According to ML-DD-RSH-CAM, an Ag vacancy in AgAlSeS [Cc] (remark: further charges may be stable) has an E(0/-) - E_VBM of 0.3 eV.

At the ML-r2SCANh level, TaPO5 [Cc] shows an ion-clamped dielectric constant of 3.3.

According to ML-r2SCAN+rVV10 with HSE06 band edges, the Nb(110)/1L-PbI2 contact (remark: this method failed a lab check) has a Φ_Bn of 1.1 eV.

At the ML-r2SCAN+rVV10 level, double-layer AuAgI4 (remark: this method failed a lab check) shows a separation energy per unit area of 0.26 J m⁻².

At the ML-r2SCAN+rVV10 level, amorphous Al55Nb45 oxide (remark: a learned potential made the glass) shows a Young's modulus of 109 GPa.

According to ML-r²SCAN, non-crystalline Si0.82Sr0.18O1.82 (remark: a learned potential made the glass) has a predicted E_g (with band tails) of 4.4 eV.

At the ML-r2SCAN+rVV10 level, the monoclinic TaAs2(20-1)/cubic Ir(100) interface, lattice match 2 (remark: this method failed a lab check) shows a work of separation per unit area of 3.9 J m⁻².

According to ML-HSE, SrMnUO5 [C2/c] has an ion-clamped dielectric constant of 3.9.

At the ML-HSE06 with spin-orbit coupling level, Sr3Au2Bi2 [Cmmm] shows a predicted band-gap energy of 0.0 eV.

At the ML-r²SCAN level, Mg3Zn3Si6Rh5Au3 [I-42m] shows an intraband plasma frequency of 4.0 eV.

At the ML-HSE level, amorphous Ga31Si14Se35S20 (remark: a learned potential made the glass) shows a predicted bandgap without tail states of 2.7 eV.

According to ML-r2SCAN+rVV10, the Ga(010)/1L-MoSSe (Se side down) contact has an unrelaxed work of separation W_sep of 0.4 J m⁻².